Machine-learning estimates, not calculations

ML-predicted r2SCAN+rVV10 run on P213 FeSi(110) on F-43m GaP(110) finished: work of separation = 1.92 J/m²
ML-predicted r2SCAN+rVV10 run on RuO₂ (110)/Au (111) finished: work of separation = 1.18 J/m²
ML-predicted r2SCAN+rVV10 run on Pm-3m YPd3(111) on Fd-3m ZnGa2O4(111) (remark: this method failed a lab check: work of separation) finished: work of separation = 3.04 J/m²
ML-predicted r2SCAN+rVV10 run on P-4m2 AlInAs2(100) [zincblende (110)] on Pm-3m SrTiO3(100) finished: work of separation = 1.03 J/m²
ML-predicted r2SCAN+rVV10 run on Ni₂Si (101)/NbSi₂ (0001) finished: work of separation = 3.97 J/m²
ML-predicted r2SCAN+rVV10 run on YRh₂ (110)/Al (111) finished: work of separation = 3.82 J/m²
ML-predicted r2SCAN+rVV10 run on I4/m Nb4N5(001) on F-43m ThNiSn(110) (remark: this method failed a lab check: work of separation) finished: work of separation = 2.1 J/m²
ML-predicted r2SCAN+rVV10 run on Y₃Ge₅ (010)/NbRu (101) finished: work of separation = 2.92 J/m²
ML-predicted r2SCAN+rVV10 run on CoGa (111)/Zr₃GeO₈ (001) (remark: this method failed a lab check: work of separation) finished: work of separation = 1.81 J/m²
ML-predicted r2SCAN+rVV10 run on ZrB₁₂ (100)/NbC (100) finished: work of separation = 3.28 J/m²
ML-predicted r2SCAN+rVV10 run on CoSn (101̄0)/Au (100) finished: work of separation = 2.56 J/m²
ML-predicted r2SCAN+rVV10 run on cubic CdS (110)/ZnCl₂ (010) finished: work of separation = 0.6 J/m²
ML-predicted r2SCAN+rVV10 run on P4/mmm CuAu(001) on Cmcm ScSi(001) finished: work of separation = 3.06 J/m²
ML-predicted r2SCAN+rVV10 run on Re (0001)/trigonal La₂O₃ (011̄1) (remark: this method failed a lab check: work of separation) finished: work of separation = 1.36 J/m²
ML-predicted r2SCAN+rVV10 run on SiC (110) (F4̄3m)/B₆P (101̄1) finished: work of separation = 4.92 J/m²
ML-predicted r2SCAN+rVV10 run on ZrW₂ (100)/ThOS (001) (remark: this method failed a lab check: work of separation) finished: work of separation = 2.28 J/m²